Values estimated by a neural network for real and hypothetical materials (not first-principles results):

ML-r2SCAN+rVV10 with HSE06 band edges gives BaPdS$_2$ (110) (Cmcm) contacted by RuAl (110) (Pm$\bar{3}$m) (remark: this method failed a lab check) an electron barrier of 0.0 eV.

ML-r2SCAN+rVV10 predicts that ordered K$_{0.5}$Na$_{0.5}$TlI$_2$ (No. 10) has a hole mass of 0.9 m_e.

ML-DFT (r2SCAN) predicts that LiGd$_4$AuO$_8$ (No. 65) has an electron effective mass of 1.2 electron masses.

ML-DFT (r2SCAN) gives K/CdS (0001) an interface energy of -2.0 J/m².

ML-DFT (r2SCAN) predicts that Co at infinite dilution in Hf (No. 194) has a heat of solution from its element of 1.1 eV.

ML-r2SCAN+rVV10 predicts that the (100) surface of Sc6Bi2TeS3 (Ia-3d) has a work function of 3.5 eV.

ML-DD-RSH-CAM predicts that interstitial As in RbK2AlAs2 (Ibam) (remark: further charges may be stable) has a transition level above valence band (0/-1) of 1.1 eV.

ML-DFT (r2SCAN) predicts that Li$_3$CaTcN$_3$ (No. 148) has a hole mass of 2.4 m_e.

ML-DFT (r2SCAN) predicts that K$_2$Na$_3$Y$_6$Nb$_3$In$_2$O$_{22}$ (No. 2) has a hole mass of 7 m_e.

ML-r2SCAN+rVV10 predicts that ZnGa$_2$As$_2$ (No. 156) has an estimated band gap of 0.0 eV.

ML-hybrid DFT (HSE06) gives Na$_3$Tl(CrO$_4$)$_2$ (No. 164) an estimated band gap of 3.4 eV.

ML-r2SCAN with HSE06 band edges predicts that the point defect O$_{F}$ in MgGaF$_5$ (No. 20) (remark: further charges may be stable) has a transition level above valence band (0/-1) of 4.4 eV.